Rough figures, taken from calculations and perturbed at random

Al on the Y site complexed with Al on the Y site in cubic Y2O3 was studied in approximate HSE06 (remark: the host may rearrange around Al_Y–Al_Y(+2)), where its transition level ε(1+/2+) measured from the VBM equals 1.09 eV.